formula, space group, system, functional, work function [eV]
La6 Mo1 Rh4 Zr3, P-4m2, (110) facet, ML-DFT (r2SCAN), 2.79